Values estimated by a neural network

C12H40As2Mn3N8Se8 (space group P-1) / ML-r2SCAN+rVV10 shifted to the HSE06 gap / theoretical maximum power conversion efficiency of a 0.5 μm thick solar cell from direct absorption 11.6 %
NiBiS2Cl (space group C2/m, no. 12) / ML-r2SCAN shifted to the HSE06 gap+SOC / theoretical maximum power conversion efficiency of a 0.5 μm thick solar cell from direct absorption 21.7 %
Ti3AlNaO8 (space group Cm, no. 8) / ML-r2SCAN shifted to the HSE06 gap / theoretical maximum power conversion efficiency of a 0.5 μm thick solar cell from direct absorption 0.0 %
MgTlB5O10 (space group P2_1/c, no. 14) / ML-r2SCAN shifted to the HSE06 gap / theoretical maximum power conversion efficiency of a 0.5 μm thick solar cell from direct absorption 0.6 %
MoGeF5 (space group P2_1/c, no. 14) / ML-r2SCAN+U shifted to the HSE06 gap / theoretical maximum power conversion efficiency of a 0.5 μm thick solar cell from direct absorption 0.0 %
LaGa3(BO3)4 (space group R32) / ML-r2SCAN shifted to the HSE06 gap / theoretical maximum power conversion efficiency of a 0.5 μm thick solar cell from direct absorption 0.0 %
LaAlB2O6 (space group C2, no. 5) / ML-r2SCAN shifted to the HSE06 gap / theoretical maximum power conversion efficiency of a 0.5 μm thick solar cell from direct absorption 0.0 %
AlBe2CN (space group P6_3cm, no. 185) / ML-r2SCAN shifted to the HSE06 gap / theoretical maximum power conversion efficiency of a 0.5 μm thick solar cell from direct absorption 0.0 %
Ca6In4Si3Hg2Se20 (space group C2/c, no. 15) / ML-r2SCAN+rVV10 shifted to the HSE06 gap / theoretical maximum power conversion efficiency of a 0.5 μm thick solar cell from direct absorption 13.5 %
Na2CePN (space group I4/mcm) / ML-r2SCAN shifted to the HSE06 gap / theoretical maximum power conversion efficiency of a 0.5 μm thick solar cell from direct absorption 26.8 %
Bi2Cu2ScRbTe6 (space group P-1, no. 2) / ML-r2SCAN shifted to the HSE06 gap+SOC / theoretical maximum power conversion efficiency of a 0.5 μm thick solar cell from direct absorption 17.0 %
C15H15Ga3O5S (space group P-1, no. 2) / ML-r2SCAN+rVV10 shifted to the HSE06 gap / theoretical maximum power conversion efficiency of a 0.5 μm thick solar cell from direct absorption 0.0 %
AgRbSiF6 (space group P312, no. 149) / ML-r2SCAN shifted to the HSE06 gap / theoretical maximum power conversion efficiency of a 0.5 μm thick solar cell from direct absorption 0.0 %
Y3AsSe3 (space group P63/m) / ML-r2SCAN+rVV10 shifted to the HSE06 gap / theoretical maximum power conversion efficiency of a 0.5 μm thick solar cell from direct absorption 20.8 %
RuYCd2O6 (space group Fm-3m, no. 225) / ML-r2SCAN shifted to the HSE06 gap / theoretical maximum power conversion efficiency of a 0.5 μm thick solar cell from direct absorption 7.8 %
Al8Fe3Mg9Ge12O48 (space group P1, no. 1) / ML-r2SCAN+U shifted to the HSE06 gap / theoretical maximum power conversion efficiency of a 0.5 μm thick solar cell from direct absorption 0.1 %
ThBaAt6 (space group Pmma, no. 51) / ML-r2SCAN+rVV10 shifted to the HSE06 gap / theoretical maximum power conversion efficiency of a 0.5 μm thick solar cell from direct absorption 9.8 %
C6H24F6Ag2O2Sn (space group C2/m, no. 12) / ML-r2SCAN+rVV10 shifted to the HSE06 gap / theoretical maximum power conversion efficiency of a 0.5 μm thick solar cell from direct absorption 0.0 %
Zn2Tl2CsFrF12 (space group Pmm2, no. 25) / ML-r2SCAN shifted to the HSE06 gap / theoretical maximum power conversion efficiency of a 0.5 μm thick solar cell from direct absorption 0.0 %
K2NaCdCl5 (space group Cmc21) / ML-r2SCAN+rVV10 shifted to the HSE06 gap / theoretical maximum power conversion efficiency of a 0.5 μm thick solar cell from direct absorption 0.0 %
Sr5Ca3Mg3PaP9 (space group Cmc21) / ML-r2SCAN+rVV10 shifted to the HSE06 gap / theoretical maximum power conversion efficiency of a 0.5 μm thick solar cell from direct absorption 20.6 %
Zn8Sr7BaGe16O48 (space group P31m, no. 157) / ML-r2SCAN shifted to the HSE06 gap / theoretical maximum power conversion efficiency of a 0.5 μm thick solar cell from direct absorption 0.0 %
KHPO3 (space group P2_1/c, no. 14) / ML-r2SCAN shifted to the HSE06 gap / theoretical maximum power conversion efficiency of a 0.5 μm thick solar cell from direct absorption 0.1 %
SrSc2(P2O7)2 (space group P-1) / ML-r2SCAN shifted to the HSE06 gap / theoretical maximum power conversion efficiency of a 0.5 μm thick solar cell from direct absorption 0.0 %
C14H12N2O6Zn (space group C2/c, no. 15) / ML-r2SCAN+rVV10 shifted to the HSE06 gap / theoretical maximum power conversion efficiency of a 0.5 μm thick solar cell from direct absorption 0.6 %
C11H9F2N3O (space group P-1, no. 2) / ML-r2SCAN+rVV10 shifted to the HSE06 gap / theoretical maximum power conversion efficiency of a 0.5 μm thick solar cell from direct absorption 0.4 %
C21H15NAg2 (space group P-1, no. 2) / ML-r2SCAN+rVV10 shifted to the HSE06 gap / theoretical maximum power conversion efficiency of a 0.5 μm thick solar cell from direct absorption 1.9 %
Ag2ScLuSe4 (space group Cmm2, no. 35) / ML-r2SCAN shifted to the HSE06 gap / theoretical maximum power conversion efficiency of a 0.5 μm thick solar cell from direct absorption 11.0 %
BaCuTaS4 (space group P21/m) / ML-r2SCAN+rVV10 shifted to the HSE06 gap / theoretical maximum power conversion efficiency of a 0.5 μm thick solar cell from direct absorption 5.2 %
AlZnLi4As3 (space group Cm, no. 8) / ML-r2SCAN+rVV10 shifted to the HSE06 gap / theoretical maximum power conversion efficiency of a 0.5 μm thick solar cell from direct absorption 16.2 %
KP7 (space group I41/acd) / ML-r2SCAN shifted to the HSE06 gap / theoretical maximum power conversion efficiency of a 0.5 μm thick solar cell from direct absorption 10.7 %
K2BaSn (space group Cmcm) / ML-r2SCAN shifted to the HSE06 gap / theoretical maximum power conversion efficiency of a 0.5 μm thick solar cell from direct absorption 9.1 %